At the ML-r2SCAN+rVV10 level, AlGa2AsS3 (space group Cm) shows an elastic stiffness C66 of 16.0 GPa.
At the ML-r²SCAN level, Y2PdS (space group P-4m2) shows an elastic stiffness C66 of 35.6 GPa.
According to ML-r²SCAN, Hg3PO4F3 (space group P1) has an elastic stiffness C66 of 14.2 GPa.
At the ML-r²SCAN level, CuSi2Nb (space group Immm) shows an elastic stiffness C66 of 124.9 GPa.